ML estimates for materials that may not exist (not calculations)

Calculations on Bi2Fe4Si (I4/mcm) with ML-r2SCAN yield an elastic constant C11 of 119 GPa.

With ML-r2SCAN, we obtain for HfScTc2Os2 (R-3m) an elastic constant C11 of 353 GPa.

With ML-r2SCAN, we obtain for YHf2Pd3 (P4/mmm) an elastic constant C11 of 176 GPa.

Calculations on GaLa5Mg4 (P4/mmm) with ML-r2SCAN yield an elastic constant C11 of 48 GPa.

Calculations on Ga2S7Sn4 (I41/amd) with ML-r²SCAN+rVV10 yield an elastic constant C11 of 64 GPa.

Calculations on Ga3Sn2 (R-3m) with ML-r2SCAN yield an elastic constant C11 of 80 GPa.

Calculations on CoH8Ti4 (C2/m) with ML-r2SCAN yield an elastic constant C11 of 216 GPa.

With ML-r2SCAN, we obtain for Ir4Cu3 (I4/mmm) an elastic constant C11 of 450 GPa.

With ML-r²SCAN+rVV10 and r²SCAN, we obtain for Ca2Se4Sn (P213) an elastic constant C11 of 58 GPa.

Calculations on Ba3LaSb3 (P213) with ML-r²SCAN+rVV10 yield an elastic constant C11 of 72 GPa.

Calculations on ordered Zr0.5Ti0.5Au2 (P4/mmm) with ML-r2SCAN yield an elastic constant C11 of 178 GPa.

With ML-r²SCAN+U, we obtain for In2NO5 (Pna21) an elastic constant C11 of 177 GPa.

With ML-r2SCAN, we obtain for Bi6La2PtRuTi2 (P4/m) an elastic constant C11 of 112 GPa.

Calculations on PtSe2Sr (Cmcm) with ML-r²SCAN+rVV10 yield an elastic constant C11 of 72 GPa.

Calculations on Ca2In9Ru5 (I4/mmm) with ML-r2SCAN yield an elastic constant C11 of 182 GPa.

With ML-r2SCAN, we obtain for Sr6Ca6Ta2Be9Pt15C (P-6m2) an elastic constant C11 of 154 GPa.